Estimated by a model fitted to DFT

When Fddd TiSi2(001) on Fd-3m HfMo2(111) is calculated with ML-predicted r2SCAN+rVV10, the work of separation (WoS) is 4.67 J/m².
We ran ML-predicted r2SCAN+rVV10 on tetragonal TaO2(110) on top of tetragonal Nb4N5(100) and found that its work of separation (WoS) is 2.51 J/m².
We ran ML-predicted r2SCAN+rVV10 on the interface between Ce(001) and Ta-terminated Ta2N(0001) (remark: this method has passed no lab check, and failed one on pairs that react) and found that its interfacial cleavage energy is 3.52 J/m².
We ran ML-predicted r2SCAN+rVV10 on cubic ScAl3(100) on top of cubic HfC(100) and found that its work of separation (WoS) is 2.4 J/m².
When tetragonal BaZrN2(001) on top of pyrite-type RuTe2(100) is calculated with ML-predicted r2SCAN+rVV10, the work of separation (WoS) is 0.73 J/m².
We ran ML-predicted r2SCAN+rVV10 on orthorhombic Pd3Te2(010) on top of orthorhombic PdGe(011) and found that its work of separation (WoS) is 1.92 J/m².
When P213 PtAl(110) on R-3c Ni3C(01-12) is calculated with ML-predicted r2SCAN+rVV10, the work of separation (WoS) is 3.73 J/m².
We ran ML-predicted r2SCAN+rVV10 on P63/mmc Zr(10-11) on P63/mmc SrAgP(10-10) (remark: this method failed a lab check: work of separation) and found that its work of separation (WoS) is 2.14 J/m².